compound, symmetry, case, method, remark, charge-state transition level (0/-) referenced to the VBM [eV]
monoclinic Cu(C4H4N2)(OCN), P21, nitrogen vacancy, ML-r2SCAN+rVV10 with HSE06 band edges, further charges may be stable, 1.11
GaP, F-43m, Zn on Ga's site, ML-HSE06, further charges may be stable, 0.05
MgAlVS4, Imma, V vacancy, ML-HSE06, further charges may be stable, 0.89
tetragonal CdP2, I4122, sulfur-on-phosphorus substitution, ML-HSE06, further charges may be stable, 1.47
monoclinic O2Zr, P21/c, yttrium-on-zirconium substitution, ML-PBE0, further charges may be stable, 0.87
monoclinic As2Zn, -, carbon-on-arsenic substitution, ML-r2SCAN with HSE06 band edges, further charges may be stable, 0.04
AlSb, -, tin-on-antimony substitution, ML-HSE06, further charges may be stable, 0.26
orthorhombic BaBe2O7Si2, Pmn21, nitrogen-on-oxygen substitution, ML-HSE06, further charges may be stable, 2.67